# Estimates from a network trained on simulations for known or invented materials (not simulated directly)

compound & symmetry & case & theory & remark & E$_{vac}$ − E$_{VBM}$ [eV] \\
\hline
ordered Cs$_2$HgGe$_{0.5}$Si$_{0.5}$Te$_4$(110) & P$\bar{4}$2m & - & ML-r2SCAN+rVV10 & - & 3.19 \\
LiTiP$_2$O$_7$(10$\bar{1}$) & P2$_1$ & - & ML-r2SCAN+U+rVV10 & - & 5.17 \\
CaGa$_2$N$_2$(11$\bar{2}$1) & P$\bar{6}$m2 & - & ML-r2SCAN & - & 3.38 \\
Na$_2$BiSbO$_4$(001) & P2$_1$/m & - & ML-r2SCAN & - & 4.71 \\
TiMg$_2$O$_4$(310) & Fd$\bar{3}$m & - & ML-r2SCAN+rVV10 & - & 6.82 \\
K2NaZrSeBrF4 & I4mm & (102) surface & ML-r2SCAN & - & 5.11 \\
Rb2BeSnS4 & I-4 & (100) surface & ML-r2SCAN & - & 5.92 \\
ordered PrSi$_{0.5}$Ge$_{0.5}$BO$_5$(111) & P$\bar{1}$ & - & ML-r2SCAN & 4f levels left out & 6.67 \\
KMgBr$_3$(011) & Cmcm & - & ML-r2SCAN+rVV10 & - & 6.98 \\
LiSbTe2 & R-3m & (10-14) surface & ML-r2SCAN+rVV10 & - & 4.70 \\
NiGe(AsO$_4$)$_2$(11$\bar{2}$) & C2/m & - & ML-r2SCAN & - & 7.69 \\
Mo3Se4S2 & P3m1 & (10-10) surface & ML-r2SCAN & - & 5.10 \\
Ba2CaZn2As2F4 & I4/mmm & (105) surface & ML-r2SCAN & - & 3.24 \\
Au$_4$Cu$_6$Cd$_2$As$_4$S$_{13}$(001) & I$\bar{4}$2m & - & ML-r2SCAN & - & 5.17 \\
Rb$_2$SeC(100) & Cmcm & - & ML-r2SCAN+rVV10 & - & 2.68 \\
Ba$_5$Mo$_2$O$_{12}$(010) & C2/m & - & ML-r2SCAN & - & 4.01 \\